Machine-learning estimates, not calculations

surrogate r2SCAN+rVV10 predicts that Fm-3m TbN(100) on P-3m1 BaMg2Bi2(0001) has a work of separation of 0.94 J/m².

surrogate r2SCAN+rVV10 predicts that R-3c IrF3(0001) on R-3c Fe2O3(0001) has a work of separation of 2.53 J/m².